Learned estimates of DFT results for possibly hypothetical materials

Calculations on MgV2O6 in C2/c with ML-r²SCAN yield a hole mass of 4.5 m0. Calculations on tetragonal Tl$_{2}$VF$_{6}$ in I4/mmm, no. 139 with ML-r²SCAN+U+rVV10 yield a hole mass of 12.5 m0.